SrxPb1−xHfO3 (x = 0.5)/KTaO3 heterojunction, (001) orientation, at the in-plane lattice constant of NdGaO3 by an ML model of a dielectric-dependent hybrid+SOC (remark: this method failed a lab check) -> electron barrier from the first layer into the second layer -1.25 eV
La0.5Y0.5Al0.5Sc0.5O3/PbSnxTi1−xO3 (x = 0.25) heterojunction, (001) orientation, at the in-plane lattice constant of PrScO3 by an ML model of a dielectric-dependent hybrid+SOC (remark: this method failed a lab check) -> electron barrier from the first layer into the second layer -2.86 eV
LaInO3/BaGeO3 on Y0.5Bi0.5ScO3(001) by an ML model of a dielectric-dependent hybrid+SOC (remark: this method failed a lab check) -> electron barrier from the first layer into the second layer -3.18 eV
AgNbO3/NaTa0.25Nb0.75O3 on LSAT(001) by an ML model of a dielectric-dependent hybrid+SOC (remark: this method failed a lab check) -> electron barrier from the first layer into the second layer 0.45 eV
SrZrO3/BaxCa1−xHfO3 (x = 0.5) heterojunction, (001) orientation, at the in-plane lattice constant of PbZr0.75Ti0.25O3 by an ML model of a dielectric-dependent hybrid+SOC (remark: this method failed a lab check) -> electron barrier from the first layer into the second layer 0.10 eV
β-(AlxGa1−x)2O3 (x = 0.625)/β-Al0.75In0.5Ga0.75O3 heterojunction, (−201) orientation, at the in-plane lattice constant of β-Al0.5Ga1.5O3 by an ML model of a dielectric-dependent hybrid+SOC (remark: this method failed a lab check) -> electron barrier from the first layer into the second layer -0.94 eV
CaSnO3/SrGeO3 heterojunction, (001) orientation, at the in-plane lattice constant of NaTa0.25Nb0.75O3 by an ML model of a dielectric-dependent hybrid+SOC (remark: this method failed a lab check) -> electron barrier from the first layer into the second layer -2.17 eV
CaSnO3/Ba0.5Sr0.5Hf0.25Ti0.75O3 heterojunction, (001) orientation, at the in-plane lattice constant of SrTiO3 by an ML model of a dielectric-dependent hybrid+SOC (remark: this method failed a lab check) -> electron barrier from the first layer into the second layer -0.74 eV
β-AlInxGa1−xO3 (x = 0.25)/β-(InxGa1−x)2O3 (x = 0.125) heterojunction, (001) orientation, at the in-plane lattice constant of β-Al0.75Ga1.25O3 by an ML model of a dielectric-dependent hybrid+SOC (remark: this method failed a lab check) -> electron barrier from the first layer into the second layer -0.73 eV
β-Ga2O3/β-(AlxGa1−x)2O3 (x = 0.625) heterojunction, (010) orientation, at the in-plane lattice constant of β-Al1.5Ga0.5O3 by an ML model of a dielectric-dependent hybrid+SOC (remark: this method failed a lab check) -> electron barrier from the first layer into the second layer 1.41 eV
SrSnO3/Ca0.5Pb0.5ZrO3 on LaScO3(001) by an ML model of a dielectric-dependent hybrid+SOC (remark: this method failed a lab check) -> electron barrier from the first layer into the second layer 1.76 eV
PbZr0.75Sn0.25O3/Ba0.5Sr0.5Zr0.75Sn0.25O3 on YLuO3(001) by an ML model of a dielectric-dependent hybrid+SOC (remark: this method failed a lab check) -> electron barrier from the first layer into the second layer 1.63 eV
β-Ga2O3/β-(AlxGa1−x)2O3 (x = 0.125) heterojunction, (010) orientation, at the in-plane lattice constant of β-Al0.25In0.25Ga1.5O3 by an ML model of a dielectric-dependent hybrid+SOC (remark: this method failed a lab check) -> electron barrier from the first layer into the second layer 0.23 eV
NaTaO3/BaSnO3 heterojunction, (001) orientation, at the in-plane lattice constant of BiScO3 by an ML model of a dielectric-dependent hybrid+SOC (remark: this method failed a lab check) -> electron barrier from the first layer into the second layer -0.94 eV
KxNa1−xNbO3 (x = 0.5)/SrxPb1−xZrO3 (x = 0.5) heterojunction, (001) orientation, at the in-plane lattice constant of NaNbO3 by an ML model of a dielectric-dependent hybrid+SOC (remark: this method failed a lab check) -> electron barrier from the first layer into the second layer 1.91 eV
CaTiO3/CaZrO3 heterojunction, (001) orientation, at the in-plane lattice constant of BaTiO3 by an ML model of a dielectric-dependent hybrid+SOC (remark: this method failed a lab check) -> electron barrier from the first layer into the second layer 1.87 eV
β-AlxIn1−xGaO3 (x = 0.75)/β-ScYxGa1−xO3 (x = 0.25) heterojunction, (010) orientation, at the in-plane lattice constant of β-Al1.5Ga0.5O3 by an ML model of a dielectric-dependent hybrid+SOC (remark: this method failed a lab check) -> electron barrier from the first layer into the second layer 1.02 eV
SrSnO3/SrHfxTi1−xO3 (x = 0.5) heterojunction, (001) orientation, at the in-plane lattice constant of La0.5Y0.5ScO3 by an ML model of a dielectric-dependent hybrid+SOC (remark: this method failed a lab check) -> electron barrier from the first layer into the second layer 0.76 eV
BiScO3/BaHf0.75Ti0.25O3 on La0.5Y0.5Ga0.25Sc0.75O3(001) by an ML model of a dielectric-dependent hybrid+SOC (remark: this method failed a lab check) -> electron barrier from the first layer into the second layer -0.12 eV
PbTiO3/Ba0.5Sr0.5TiO3 on BaSnO3(001) by an ML model of a dielectric-dependent hybrid+SOC (remark: this method failed a lab check) -> electron barrier from the first layer into the second layer 0.06 eV
β-Al1.5In0.25Ga0.25O3/β-Al0.25In0.25Ga1.5O3 heterojunction, (001) orientation, at the in-plane lattice constant of β-AlIn0.25Ga0.75O3 by an ML model of a dielectric-dependent hybrid+SOC (remark: this method failed a lab check) -> electron barrier from the first layer into the second layer -0.87 eV
Y0.5Bi0.5Al0.5Lu0.5O3/Ba0.5Ca0.5Hf0.75Ge0.25O3 on Ca0.5Pb0.5Zr0.5Ge0.5O3(001) by an ML model of a dielectric-dependent hybrid+SOC (remark: this method failed a lab check) -> electron barrier from the first layer into the second layer 0.62 eV
PbZrxSn1−xO3 (x = 0.5)/BaSnO3 heterojunction, (001) orientation, at the in-plane lattice constant of PbHf0.75Sn0.25O3 by an ML model of a dielectric-dependent hybrid+SOC (remark: this method failed a lab check) -> electron barrier from the first layer into the second layer -1.63 eV
Sr0.5Pb0.5ZrO3/AgNb0.25Sb0.75O3 on BiAl0.25Sc0.75O3(001) by an ML model of a dielectric-dependent hybrid+SOC (remark: this method failed a lab check) -> electron barrier from the first layer into the second layer -2.48 eV